crystal; space group; case; functional; remark; result
junction between SrZrO3 and LaSc0.5Al0.5O3, pseudomorphic on PrScO3(001); -; -; an ML model of a dielectric-dependent hybrid+SOC; this method failed a lab check; conduction band offset (LaAl0.5Sc0.5O3 relative to SrZrO3) 0.81 eV
orthorhombic BaIrO3 (100) surface; No. 62; -; ML-r2SCAN; -; r²SCAN adsorption energy of H -1.07 eV
monoclinic Sr4Se3O; No. 13; neutral Sr vacancy, Sr-rich; ML-r2SCAN+rVV10; -; E_form 6.98 eV
junction between InSb0.4375P0.5625 and Ga0.375Al0.625Sb, pseudomorphic on InAs(001); -; -; ML-HSE06+SOC; this method failed a lab check; valence band offset (InP0.5625Sb0.4375 relative to Al0.625Ga0.375Sb) -0.12 eV
orthorhombic CuSiB6; No. 64; -; ML-HSE06; -; predicted band gap 1.71 eV
Tb2O3; P-3m1; -; ML-PBEsol+U; -; clamped-ion dielectric permittivity ε(∞) 4.52
monoclinic Li6Hf3Tl2Se12; No. 8; -; ML-HSE06; -; clamped-ion dielectric permittivity ε(∞) 7.25
Rb3InP2; P-1; (111) surface, from the bulk band edges; ML-r2SCAN+rVV10; -; ionization potential 2.19 eV
monoclinic Ra2NiSi2O7; No. 15; -; ML-r2SCAN+U; -; shear elastic modulus 32.5 GPa
cubic MgAl2Se4; No. 227; V_Mg migration, ion charge: 2, path: the easiest; ML-r2SCAN on a learned potential's paths; -; E_mig 0.65 eV
CaAu5/InGaP2(001) Schottky contact; -; -; ML-r2SCAN with HSE06 band edges; this method failed a lab check; n-type Schottky barrier 0.72 eV
hexagonal PrMgGa (10-10) surface; No. 189; -; ML-BEEF-vdW, on RPBE's structures; -; energy of adsorption Ead of oxygen at the BEEF-vdW level -2.74 eV
Si3P4; I-4; -; ML-r2SCAN; -; electron band mass 0.36 m_0
rhombohedral Ca3(AsO4)2; No. 166; -; ML-r2SCAN+U; -; predicted band gap 4.96 eV
amorphous SiO2–HfO2 dielectric stack incorporating a layer of Mo–Ce–O with cation fractions of 75% Mo and 25% Ce; -; -; ML-r2SCAN; "a learned potential made the glass; this method failed a lab check; the HfO2 is largely crystalline"; gate threshold voltage shift -0.395 V
amorphous Si42Y33Sr25 oxynitride with 10% N; -; -; ML-HSE06; a learned potential made the glass; predicted band gap including tail states 4.59 eV